Properties predicted by machine learning for possibly hypothetical materials (not first-principles results):

Crystal, Space group, Case, Functional, Remark, Result
NaGeSbS, Pca21, -, ML-hybrid DFT (HSE06), -, predicted electronic band gap 1.5 eV
SrZrO3, Pnma, "(001) surface, from the bulk band edges", ML-hybrid DFT (HSE06), -, ionization energy 6.9 eV
ruthenium aluminide (110) [Pm-3m] on bismuth oxyselenide (101) [I4/mmm], -, -, ML-r2SCAN+rVV10, this method failed a lab check, work of separation per unit area 1.5 J/m2
AuSn(10-11) [P63/mmc] deposited on Cd2GeAs4(001) [Pnma], -, -, ML-r2SCAN+rVV10 with HSE06 band edges, this method failed a lab check, E_c − E_F at the interface 0.6 eV